Neural-network predictions for known or invented materials (not simulated directly):

We ran ML-r2SCAN+rVV10 on a (101̄4) slab of Sb₂TeSe₂ in R3̄m, rhombohedral (from the bulk band edges) and found that its ionization energy is 4.80 eV.

When the (201) surface of CsKTe in P4/nmm (from the bulk band edges) is calculated with ML-DFT-HSE06, the ionization energy is 3.78 eV.

We ran ML-DFT-r2SCAN on a (011) slab of GaAsO₄ in C222₁, orthorhombic (from the bulk band edges) and found that its ionization energy is 9.51 eV.

When the (101) surface of Ba3Mg2InCl3F10 in Cc (from the bulk band edges) is calculated with ML-DFT-r2SCAN, the ionization energy is 7.52 eV.

When a (010) slab of Zn₂WO₅ in P1̄, triclinic (from the bulk band edges) is calculated with ML-DFT-r2SCAN, the ionization energy is 7.19 eV.

When a (031̄) slab of CaY₂MoO₆ in P1, triclinic (from the bulk band edges) is calculated with ML-r2SCAN+U, the ionization energy is 4.27 eV.

We ran ML-r2SCAN+rVV10 on a (071) slab of Mn₃SiSe₅ in P222₁, orthorhombic (from the bulk band edges) and found that its ionization energy is 5.73 eV.

When a (110) slab of CsTaB₂O₆ in Pmn2₁, orthorhombic (from the bulk band edges) is calculated with ML-DFT-r2SCAN, the ionization energy is 6.20 eV.

We ran ML-DFT-HSE06 on a (010) slab of Tl₂GeSe₃ in Cc, monoclinic (from the bulk band edges) and found that its ionization energy is 5.38 eV.

When the (110) surface of K2MnCl4 in I4/mmm (from the bulk band edges) is calculated with ML-r2SCAN+U+rVV10, the ionization energy is 6.79 eV.

When a (101̄) slab of SnAs₂O₄ in P2₁/c, monoclinic (from the bulk band edges) is calculated with ML-DFT-r2SCAN, the ionization energy is 5.47 eV.

We ran ML-DFT-HSE06 on a (001) slab of InAlS₃ in Pnma, orthorhombic (from the bulk band edges) and found that its ionization energy is 7.17 eV.

We ran ML-DFT-r2SCAN on a (101̄7) slab of Y₃Mg₂TiS₈ in R3̄m, rhombohedral (from the bulk band edges) and found that its ionization energy is 4.75 eV.

We ran ML-r2SCAN+rVV10 on a (213̄4) slab of Sr₂SeS in R3̄m, rhombohedral (from the bulk band edges) and found that its ionization energy is 4.84 eV.

We ran ML-DFT-r2SCAN on a (001) slab of CaMg₂(PO₄)₂ in I4/mmm, tetragonal (from the bulk band edges) and found that its ionization energy is 7.00 eV.

When a (100) slab of Mn₂VF₈ in I4̄2m, tetragonal (from the bulk band edges) is calculated with ML-DFT-HSE06, the ionization energy is 8.02 eV.